Estimated by a model fitted to DFT

When a Ni interstitial beside substitutional Ta on the Hf sublattice in monoclinic HfO2 is calculated with ML-HSE06 (remark: shallow levels aren't counted), the transition level above valence band (0/-1) is 5.01 eV. When Cu on Hf's site next to Si on Hf's site in zircon-type HfSiO4 is calculated with estimated HSE06 (remark: shallow levels aren't counted), the energy of the -1/-2 transition above the valence band top is 2.15 eV. We ran estimated HSE06 on a complex of a single Si atom replacing B and one Ag atom in place of a host B atom at nearest-neighbour separation in h-BN in P63/mmc (remark: shallow levels aren't counted) and found that its ε(0/-1) above the valence band maximum is 2.12 eV. When a nearest-neighbor pair of a Ni_i interstitial and Fe substituting for Zr in monoclinic ZrO2 is calculated with ML-estimated HSE06 (remark: shallow levels aren't counted), the transition level above valence band (-1/-2) is 3.62 eV. When a nearest-neighbor pair of a silicon vacancy and a P_C substitution in 4H-SiC is calculated with ML-HSE06 (remark: shallow levels aren't counted), the 0/-1 thermodynamic level (from VBM) is 1.74 eV. We ran ML-HSE06 on the C_O-Fe_i complex in rutile TiO2 in P42/mnm (remark: shallow levels aren't counted) and found that its +5/+4 ionization level above the VBM is 2.42 eV. When a complex of Li replacing a Ga atom and interstitial Cu in β-Ga2O3 is calculated with surrogate HSE06 (remark: shallow levels aren't counted), the transition level above valence band (0/-1) is 3.01 eV. We ran surrogate HSE06 on Be on Al's site next to interstitial O in α-Al2O3 in R-3c (remark: shallow levels aren't counted) and found that its 0/-1 thermodynamic level (from VBM) is 2.12 eV. We ran ML-HSE06 on P on Si's site next to interstitial Cr in silicon (remark: shallow levels aren't counted) and found that its transition level above valence band (+1/0) is 1.11 eV. We ran surrogate HSE06 on Mg at a W site next to Nb in place of one W atom in tungstenite (WS2) in P63/mmc (remark: shallow levels aren't counted) and found that its -1/-2 thermodynamic level (from VBM) is 0.86 eV. We ran estimated HSE06 on a complex of a Be_Hf substitution and a zirconium vacancy in Hf0.5Zr0.5O2 in hafnia's polar orthorhombic form, with Hf and Zr in alternate (001) planes (remark: shallow levels aren't counted) and found that its -2/-3 level relative to the VBM is 2 eV. When a complex of tellurium on the oxygen site and a Zr_Ge substitution in rutile GeO2 in P42/mnm is calculated with ML-estimated HSE06 (remark: shallow levels aren't counted), the position of the +1/0 level above the VBM is 1.48 eV.